# Learned estimates of DFT results for known or invented materials (not first-principles results)

ML-HSE06+SOC predicts that the Al₀.₈₁₂₅In₀.₁₈₇₅P/Al₀.₆₂₅Ga₀.₃₇₅As₀.₄₃₇₅Sb₀.₅₆₂₅ heterojunction, pseudomorphic on In₀.₂₅Al₀.₇₅As(001) (remark: this method failed a lab check) has a conduction band offset E_c(second layer) − E_c(first layer) of 0.54 eV.
ML-r2SCAN meta-GGA predicts that the (100) surface of Ti6GaGe (Fm-3m) has a vacuum work function of 3.88 eV.
ML-HSE06+SOC predicts that the GaAs/InP₀.₇₅As₀.₂₅ heterojunction, pseudomorphic on InP(001) (remark: this method failed a lab check) has a conduction band offset E_c(second layer) − E_c(first layer) of -0.03 eV.
ML-HSE06 hybrid DFT predicts that v_Ge in La₂Ti₂GeO₉ (No. 2) (remark: further charges may be stable) has a (0/−) CTL above the VBM of 1.90 eV.
ML-r2SCAN+rVV10 with HSE06 band edges gives a BaF₂(111)/cubic HfO₂(110) heterostructure, lattice match 2 a valence band offset E_v(film) − E_v(substrate) of -3.23 eV.
ML-HSE06+SOC predicts that the AlP₀.₅₆₂₅As₀.₄₃₇₅/Al₀.₆₂₅Ga₀.₃₇₅As₀.₉₃₇₅P₀.₀₆₂₅ heterojunction, pseudomorphic on GaAs(001) (remark: this method failed a lab check) has a valence band offset E_v(first layer) − E_v(second layer) of -0.39 eV.
ML-r2SCAN meta-GGA predicts that Sn₁₁PbO₂₄ (No. 47) has a formation enthalpy of -1.79 eV atom⁻¹.
ML-r2SCAN+rVV10 predicts that InGaSe₃ (No. 8) has a G of 18.1 GPa.
ML-r2SCAN+rVV10 gives a ZrTe₂ contact to monolayer HfS₂ an unrelaxed work of separation W_sep of 0.23 J m-2.
ML-r2SCAN+U predicts that Ni₃(As₂O₇)₂ (No. 1) has an electron effective mass of 15.9 m_0.
ML-r2SCAN and PBEsol+U gives Na₆Hf₅Ag₄Se₅S₁₀ (No. 12) an ε(0) of 23.1.
ML-r2SCAN+rVV10 with HSE06 band edges gives F_O in Zr₂O₂SeS (No. 4) (remark: further charges may be stable) a (+/0) CTL above the VBM of 2.93 eV.